These calculated values have been blurred a little, so none is exact

formula & system & theory & remark & reaction energy gain for H_i(+1) + N_i(+3) → H_i–N_i(+4) [eV] \\
\hline
m-HfO2 & single H interstitial as a nearest neighbour of one N atom in an interstitial position & approximate HSE06 & H_i–N_i can rearrange into a lower defect; N_i can rearrange into a lower defect & -0.54 \\